Q: What does ML-r2SCAN with HSE06 band edges give for an YPt2/F-terminated diamond(001) Schottky junction (remark: this method failed a lab check)?
A: The n-type SBH is 0.6 eV.

Task: estimate the ML-HSE06 hybrid DFT result for AuBiSe2 (space group Cm).
Answer: predicted band gap Eg 0.7 eV

Q: What does ML-HSE06 with spin–orbit coupling give for the interface of Al0.0625Ga0.9375Sb with In0.1875Al0.8125Sb, coherently strained to (001)-oriented AlAs0.4375P0.5625 (remark: this method failed a lab check)?
A: The conduction band step from the first layer to the second layer is -0.3 eV.

Q: What does ML-HSE06 hybrid DFT give for a-Al–As–Se (6 at.% Al, 43 at.% As and 51 at.% Se) (remark: a learned potential made the glass)?
A: The predicted band gap excluding tail states is 2.1 eV.